Surrogate-model predictions

With surrogate hybrid DFT (HSE06), we obtain for a Sn-for-C substitution adjacent to a Si-on-C antisite in 4H-SiC a binding energy (isolated defects minus complex) for neutral pair from neutral constituents of -0.16 eV. Calculations on a P-for-N substitution adjacent to a N-on-B antisite in hexagonal BN with ML-estimated hybrid DFT (HSE06) (remark: shallow levels aren't counted) yield a charge-state transition level (+2/+1) referenced to the VBM of 0.64 eV. Calculations on an interstitial C atom adjacent to a Fe-for-Zr substitution in monoclinic ZrO$_{2}$ with ML-hybrid DFT (HSE06) yield a binding energy (isolated defects minus complex) for (Fe$_\text{Zr}$-C$_\text{i}$)$^{-1}$ formed from Fe$_\text{Zr}^{-1}$ + C$_\text{i}^{0}$ of 1.38 eV. With surrogate DFT (r2SCAN), we obtain for Ba$_\text{i}$ migration in polar orthorhombic HfO$_{2}$ (2+ charge state) a migration barrier of 1.91 eV. With ML-predicted hybrid DFT (HSE06), we obtain for a Zr-for-Ga substitution adjacent to a Cu-for-Ga substitution in beta-Ga$_{2}$O$_{3}$ (C2/m) (remark: shallow levels aren't counted) a charge-state transition level (+2/+1) referenced to the VBM of 0.25 eV. With ML-estimated hybrid DFT (HSE06), we obtain for substitutional Te adjacent to substitutional Cl in diamond cubic Si (remark: shallow levels aren't counted) a charge-state transition level (+1/0) referenced to the VBM of 1.03 eV. Calculations on a Mg-for-Si substitution adjacent to a Fe-for-Si substitution in β-Si$_{3}$N$_{4}$ with ML-predicted hybrid DFT (HSE06) (remark: shallow levels aren't counted) yield a charge-state transition level (0/-1) referenced to the VBM of 0.81 eV. With surrogate hybrid DFT (HSE06), we obtain for a N self-interstitial adjacent to a Ga self-interstitial in wurtzite GaN (P6$_{3}$mc) (remark: shallow levels aren't counted) a charge-state transition level (+2/0) referenced to the VBM of 2.44 eV. With ML-estimated DFT (r2SCAN), we obtain for Fe migration by the interstitial mechanism in GeO2 (P42/mnm) (rutile, charge +3) a migration barrier of 0.73 eV. Calculations on a W-for-Hf substitution adjacent to a P-for-Hf substitution in ordered Hf$_{0.5}$Zr$_{0.5}$O$_{2}$ (Pc) (modeled as an ordered alloy) with ML-estimated hybrid DFT (HSE06) yield a binding energy (isolated defects minus complex) for (P$_\text{Hf}$-W$_\text{Hf}$)$^{+1}$ formed from P$_\text{Hf}^{+1}$ + W$_\text{Hf}^{0}$ of 0.24 eV. With ML-predicted hybrid DFT (HSE06), we obtain for a Re-for-Al substitution adjacent to a Hf-for-Al substitution in α-Al$_{2}$O$_{3}$ (R$\bar{3}$c) (remark: shallow levels aren't counted) a charge-state transition level (+3/+2) referenced to the VBM of 2.42 eV. With ML-predicted hybrid DFT (HSE06), we obtain for Al on In's site next to As on In's site in bixbyite In2O3 (Ia-3) a binding energy (isolated defects minus complex) for (Al$_\text{In}$-As$_\text{In}$)$^{+2}$ formed from Al$_\text{In}^{0}$ + As$_\text{In}^{+2}$ of 0.2 eV. With estimated hybrid DFT (HSE06), we obtain for a Si self-interstitial adjacent to a B-for-Si substitution in alpha-quartz SiO$_{2}$ (P3$_{2}$21) a binding energy (isolated defects minus complex) for (B$_\text{Si}$-Si$_\text{i}$)$^{+1}$ formed from B$_\text{Si}^{-1}$ + Si$_\text{i}^{+2}$ of 4.31 eV.